Output of a DFT surrogate for materials that may not exist (not simulated directly).

formula, symmetry, case, theory, remark, result
ErAs₃N₆, "Fdd2, orthorhombic", temperature: 300, ML-r2SCAN meta-GGA, -, mean lattice thermal conductivity with one isotope of each element at 300 K by the Boltzmann equation in r2SCAN 4.5 W/(m K)
Mn6SnGe, P4/mmm, -, ML-r2SCAN meta-GGA, -, phonon-limited resistivity at 300 K 42.8 μΩ cm
Al2GeSe, I-42d, V on Al's site, ML-r²SCAN with HSE06 band edges, further charges may be stable, transition level above valence band (+1/0) 0.30 eV
amorphous Nd0.7Al0.3O1.09N0.27 on 4H-SiC, -, -, ML-r²SCAN with hybrid band edges, a learned potential made the glass; this method failed a lab check; 4f levels left out, electron barrier 0.16 eV
Sr₃Al₂P₄, "C2/c, monoclinic", interstitial hydrogen, "an ML model of the study of a defect (r²SCAN+rVV10, against HSE06's band edges)", further charges may be stable, "defect's formation energy in mid-gap, under the growth that favours it 1.16 eV"
La₃GaCrS₇, "P1, triclinic", -, ML-HSE06 hybrid DFT, -, predicted band gap 2.20 eV
HgSnAs₂, "I-42d, tetragonal", -, ML-r²SCAN+rVV10, -, mean linear thermal expansion at 300 K 5.6 ppm/K
Y₆Se₂Sb, "Immm, orthorhombic", -, ML-GGA-PBEsol, -, shear modulus 34.1 GPa
Na2MnGe2S6, Cc, -, ML-r2SCAN meta-GGA, -, bulk modulus 26.1 GPa
LiBe2AlS4, P21/c, S on Be's site, ML-r²SCAN with HSE06 band edges, further charges may be stable, transition level above valence band (+1/0) 1.10 eV
Rb₃Pb₂US₆, "C2/m, monoclinic", -, ML-r²SCAN+rVV10, -, hole mass 1.97 m_e
72.6ZrO₂-15.9La₂O₃-11.5Al₂O₃ glass (mol%), -, -, ML-r2SCAN meta-GGA, a learned potential made the glass, static dielectric constant 21.7
C₁₆H₂₆B₂N₂O₈, "Cc, monoclinic", -, ML-HSE06 hybrid DFT, -, predicted band gap 4.43 eV
lithium orthothioborate, "Pnma, orthorhombic", oxygen substituting for sulfur, ML-HSE06 hybrid DFT, further charges may be stable, transition level above valence band (+1/0) 0.40 eV
K2NaPuCl6, P21/c, -, ML-r²SCAN+U, -, predicted band gap 2.04 eV
magnesium nitrate, "P-3m1, trigonal", -, ML-r²SCAN+rVV10, -, mean electron mass 3.1 m_e
Ga/GaAs0.0625P0.9375 on Si(001), -, -, ML-HSE06 + spin-orbit coupling, this method failed a lab check, hole barrier from the first layer into the second 0.79 eV
ScYMo, "P4/nmm, tetragonal", -, ML-r2SCAN meta-GGA, -, plasma frequency 2.72 eV
La₂Y₁₃Zn₂Ga₄, "Pmn2₁, orthorhombic", -, ML-r2SCAN meta-GGA, -, plasma frequency 1.27 eV
amorphous Si51W43Ge6 oxide, -, -, ML-r²SCAN with HSE06's shift, a learned potential made the glass; this method failed a lab check, predicted Tauc gap 4.38 eV
In₀.₅₆₂₅Ga₀.₄₃₇₅As₀.₈₇₅P₀.₁₂₅/InₓAl₁₋ₓAs (x = 0.3125) on a (001) In₀.₃₁₂₅Al₀.₆₈₇₅As substrate, -, -, ML-HSE06 + spin-orbit coupling, this method failed a lab check, electron barrier from the first layer into the second 0.76 eV
tetragonal Sr₄As₂O(101) contacted by hexagonal TaB₂(0001), -, -, ML-r²SCAN+rVV10 with HSE06 band edges, this method failed a lab check, electron barrier 0.56 eV
SnPTe₃, "R-3, rhombohedral", "diffusion of interstitial tin, ion charge: 3, path: the easiest", ML-r²SCAN+rVV10 on a learned potential's paths, -, migration barrier 0.56 eV
alpha-gallium germanium telluride(10-17) slab, -, from the bulk band edges, ML-r²SCAN+rVV10, -, ionization energy 4.61 eV
Ba₂SrSb₄, "Fdd2, orthorhombic", "strontium vacancy, in the growth that favours it most", ML-r²SCAN+rVV10 with HSE06 band edges, further charges may be stable, formation energy with Fermi level in mid gap 1.80 eV
BaMgO₂, "Cmcm, orthorhombic", magnesium self-interstitial, ML-r²SCAN with HSE06 band edges, further charges may be stable, transition level above valence band (+1/0) 4.63 eV
KICl, "C2/m, monoclinic", -, ML-r²SCAN+rVV10, -, mean electron mass 1.33 m_e
KTaO₃/KTaₓSb₁₋ₓO₃ (x = 0.5) on a (001) KTaO₃ substrate, -, -, an ML model of a dielectric-dependent hybrid + spin-orbit coupling, this method failed a lab check, hole barrier from the first layer into the second 0.30 eV
LaCo2AlO5, P3c1, at 300 K, ML-r²SCAN+U, -, isotopically pure lattice thermal conductivity 3.18 W/(m K)
"F-43m ZnSe(111)A on Fm-3m CoSi2(110), fit 4", -, -, ML-r²SCAN+rVV10, this method failed a lab check, work of separation 1.30 J/m²
Nd₈TeP₃S₄, "C2/m, monoclinic", -, ML-r²SCAN+rVV10, -, bulk modulus 83 GPa
Sc₂Pt₄GaSi, "Amm2, orthorhombic", -, ML-r2SCAN meta-GGA, -, bulk modulus 174 GPa